Estimates, from a fitted model

# ML-estimated volume per atom [Å³]; ML-estimated fusion temperature [K]; ML-estimated enthalpy of formation from the elements [eV/atom]; ML-estimated bulk modulus K [gigapascals]; ML-estimated Debye temperature θ_D [K]
VCoC2N3I5 is 27.6 580 -0.03 14 134
C9H4N2Se0.95S0.05Te is 13.53 620 0.21 13 217
Na2AgBO3 is 12.85 1100 -1.84 57 321
GdSCl is 23.7 1500 -2.48 61 252
SnY4S7 is 23.1 1600 -1.99 66 303
HgSnNa2Te4 is 31.3 870 -0.53 21 132
CrFeDyS6 is 18.57 1300 -1.06 72 347
KSb3 (I-4m2) is 35.8 700 -0.23 16 153
Ga2SmBr8 is 33.3 570 -1.45 13 128
CsK2YP2O8 is 15.70 1500 -2.94 51 370
Cs2SiCl6 is 30.2 710 -1.90 11 136
LiTlS is 22.1 820 -0.84 21 160
Zr6Lu2Si3N14 is 11.93 2300 -1.68 190 559
Mg3SbH4O8 is 8.76 1300 -2.04 90 607
Ta2CaP2O9 is 13.32 1600 -2.95 78 421
MoBiClO4 is 17.10 1000 -1.69 35 234
Cr2Ni3Si3O12 is 9.67 2000 -2.39 190 687
tripotassium phosphate (K3PO4) is 16.42 1300 -2.52 39 339
Mg3Ge4O12H2 (P-1) is 10.79 1400 -2.21 90 528
Zn3TeTa2Ba3O14 is 13.97 1800 -2.60 120 361
Zn3Na2P4H4O12 is 12.11 840 -1.95 39 370
YbPt3Al7 is 16.43 1700 -0.86 140 339
Pd2CuCa2 is 20.4 1100 -0.55 72 251
Fe4Gd2Ca3O12 is 11.89 1900 -2.72 150 491
VMo5O17 is 14.18 1100 -2.00 42 372
Cr3Nd2Ba9N11 is 21.0 1500 -1.03 60 246
LiP3O8 is 12.15 900 -2.44 40 466
Mn5Se4Cl2O12 is 15.28 1100 -1.46 54 315
Li5H6O4NWCl is 10.93 780 -1.37 27 350
BiYNaP2HO9 is 12.42 1300 -2.44 74 390
LuMg4B3O10 is 10.03 1700 -3.11 140 612
LaFeNaP2O11 is 13.49 1100 -2.42 68 404